{"formula": "Sc3GeTe2", "sg": "C2/m", "xc": "ML-r²SCAN+rVV10", "plasma frequency [eV]": 3.3}